formula  symmetry  system  theory  remark  result
orthorhombic Li2La3Si3Ag4Ge3  Imm2  -  ML-r2SCAN  -  negative of the ratio of the real to the imaginary part of the permittivity at 633 nm 0.00
monoclinic RbCaBe3VSe7  C2  -  ML-r2SCAN + SOC  -  valence-band spin-splitting energy 7.64 meV
monoclinic Sc6BiSb2P3  C2/m  -  ML-r2SCAN  probably metallic, and in good metals electrons carry most of the heat  κ_min 0.820 W/m-K
SnCa3Te4  Cmmm  -  ML-r2SCAN+rVV10  -  vibrational Helmholtz free energy at 600 K -219 meV per atom
Cs2Te  Fm-3m  -  ML-r2SCAN  -  Young's modulus 10.3 GPa
orthorhombic MoMnP2  Pmn21  -  ML-r2SCAN  -  elastic stiffness constant C13 78 GPa
monoclinic CaCu2F7  C2/c  300 K  ML-r2SCAN  -  percentage contribution of four-phonon processes to the scattering of heat-carrying phonons 13.3
monoclinic RbZnAcF6  P21/m  -  ML-r2SCAN  -  ΔH_f (incl. SOC) -3.51 eV per atom